TbNi3Si2 in P6/mmm, hexagonal by ML-r²SCAN => cohesive energy with SOC 5.3 eV atom⁻¹